Estimated by a model fitted to DFT

orthorhombic TaIrTe$_4$ (001) deposited on tetragonal TiAl (110) | estimated r²SCAN+rVV10 | W$_{sep}$ 1.13 J/m2
hexagonal YCu$_5$ (10$\bar{1}$0) deposited on trigonal PtSe$_2$ (0001) | estimated r²SCAN+rVV10 | W$_{sep}$ 1.77 J/m2
Fm-3m Co2MnSi(110) on R-3m SrZrN2(10-14) | estimated r²SCAN+rVV10 (remark: this method failed a lab check: work of separation) | W$_{sep}$ 1.44 J/m2
cubic LaRh$_2$ (111) deposited on cubic Pd$_3$Sn (111) | estimated r²SCAN+rVV10 | W$_{sep}$ 2.71 J/m2
orthorhombic ScGe (111) deposited on hexagonal Zr$_5$Si$_3$ (10$\bar{1}$0) | estimated r²SCAN+rVV10 | W$_{sep}$ 3 J/m2
Fm-3m Cu(100) on R-3m RbSmSe2(10-11) | estimated r²SCAN+rVV10 (remark: this method failed a lab check: work of separation) | W$_{sep}$ 0.77 J/m2
cubic Mo$_3$Si (110) deposited on cubic Rh$_2$P (110) | estimated r²SCAN+rVV10 | W$_{sep}$ 4.26 J/m2
tetragonal PrOCl (001) deposited on orthorhombic BeO$_2$H$_2$ (001) | estimated r²SCAN+rVV10 | W$_{sep}$ 0.39 J/m2
Sc(0001) on AlF3(01−12) (rhombohedral trifluoride structure) | estimated r²SCAN+rVV10 (remark: this method failed a lab check: a work of adhesion's change between two substrates) | W$_{sep}$ 1.39 J/m2
cubic VTc (111) deposited on tetragonal CdSnAs$_2$ (110) | estimated r²SCAN+rVV10 (remark: this method failed a lab check: work of separation) | W$_{sep}$ 3.15 J/m2
orthorhombic Cr$_3$C$_2$ (101) deposited on cubic Ni (110) | estimated r²SCAN+rVV10 | W$_{sep}$ 4.09 J/m2
Pnma ZrPtGe(001) on Pm-3m HfRu(100) | estimated r²SCAN+rVV10 | W$_{sep}$ 4.45 J/m2